{"compound": "Ac2ScAlO6", "space_group": "C2/m", "method": "ML-r2SCAN", "electronic permittivity": 4.45}
{"compound": "In₂Ca₃Ge₅O₂₀", "space_group": "P1̄", "method": "ML-r2SCAN", "electronic permittivity": 3.27}
{"compound": "Cu₃PSe₂S₂", "space_group": "Pmn2₁", "method": "ML-HSE06", "electronic permittivity": 8.1}
{"compound": "Mo₆Fe₃Pu₂Cs₁₁O₃₄", "space_group": "Cm", "method": "ML-HSE06, on the structure from r2SCAN+U", "electronic permittivity": 3.20}
{"compound": "In₂Na₂S₃", "space_group": "C2/m", "method": "ML-HSE06", "electronic permittivity": 5.06}
{"compound": "ThPCl", "space_group": "P4/nmm", "method": "ML-HSE06", "electronic permittivity": 8.5}
{"compound": "SbWO₄", "space_group": "I4₁md", "method": "ML-HSE06", "electronic permittivity": 7.12}
{"compound": "CsY2InSe4", "space_group": "Pm", "method": "ML-r2SCAN", "electronic permittivity by r2SCAN": 6.23}